Rough figures, taken from calculations and perturbed at random.

The valence band offset of the first layer with respect to the second layer that approximate dielectric-dependent hybrid with spin–orbit coupling assigns to CaHf0.25Zr0.75O3/Ba0.5Sr0.5Sn0.5Ti0.5O3, pseudomorphic on SrTiO3(001) is about 0.1 eV.
The approximate DFT-r2SCAN prediction for the segregation energy relative to bulk silicon of Br (interstitial) at the boundary between the GaP layer and the underlying Si(001) (incorporated dose: 0.84x10^14 at/cm2) is about 0.31 eV.
For the activation energy of the diffusion coefficient of Ti migration by the vacancy mechanism in Ni (Fm-3m, fcc, on Ni's site, paired with a vacancy of Ni), approximate DFT-r2SCAN yields 2.6 eV.
If you need the binding energy of the complex for neutral defects (> 0 is attractive) for the zinc–aluminum complex (Zn_{Ga}–Al_{Ga}) in monoclinic InGaZnO4 (P2/m, long-range-ordered alloy), approximate DFT-HSE06 gives 0.39 eV.
With approximate DFT-r2SCAN, the migration energy (Em) parallel to [0 0 1] for Cl_{i} diffusion in rutile SnO2 (q = -1) is 0.30 eV.
Approximate r2SCAN+rVV10 with HSE06 band edges EF − Ev at the interface for a Fe2B(101)/CaCd2P2(10-11) Schottky contact (remark: this method failed a lab check: a barrier's change between two metals on one substrate): 0.8 eV.
If approximate DFT-HSE06 is used for the hydrogen–hydrogen complex (H_{i}–H_{i}) in zinc-blende CdTe (F-43m), the resulting binding energy of the complex for neutral defects (> 0 is attractive) is about 3.02 eV.
Applied to diffusion of carbon-site nitrogen via carbon vacancies in 3C-SiC (q = +1), approximate DFT-HSE06 gives the highest transition-state energy among solute hops as about 4.0 eV.
Result for B in place of Ge or Si at the interface of Si0.75Ge0.25 on Si(110) (1.19×10¹⁴ per cm²) (remark: the alloy is an ordered stand-in), approximate DFT-HSE06 level, segregation energy from bulk Si0.75Ge0.25: 0.04 eV.
Approximate DFT-HSE06 puts the metastable double acceptor level (-/2-) above Ev for a vacancy of O next to a vacancy of O in ZrSiO4 (I41/amd) at about 5.72 eV.
We consider the zirconium–lutetium complex (Zr_{Hf}–Lu_{Hf}) in monoclinic HfO2 (P21/c), for which the approximate DFT-r2SCAN minimum computed energy of the pair at 4.54 Å relative to the pair at its shortest separation (total charge -1) is about -0.14 eV.
We report the approximate DFT-HSE06 double donor level (2+/+) below Ec for the hydrogen–tungsten complex (H_{i}–W_{Hf}) in monoclinic HfZrO4 (Pc, long-range-ordered alloy) as about 2.53 eV.
With approximate DFT-r2SCAN, the strongest segregation energy for Ca in the Ru matrix (T = 600 K) is about -1.72 eV.
For a system consisting of F (interstitial) at the boundary between the Si0.75Ge0.25 layer and the underlying Si(110) (incorporated dose: 1.19x10^14 at/cm2) (remark: the alloy is an ordered stand-in), the approximate DFT-r2SCAN E(impurity in Si0.75Ge0.25) − E(impurity in Si) is about -0.1 eV.
We consider N_{i} diffusion in zinc-blende ZnTe (q = -1) (remark: The final single points moved r2SCAN's barrier by +0.13 eV, so it depends on the k-points, or on which electronic state a run finds), for which the approximate DFT-HSE06 3D migration barrier is about 0.68 eV.
System: Fm-3m La(100) on P-1 HfZrO4(001) [baddeleyite (001)] (remark: this method failed a lab check: a barrier's change between two metals on one substrate); functional: approximate r2SCAN+rVV10 with HSE06 band edges; Ec − EF at the interface: about 0.98 eV.
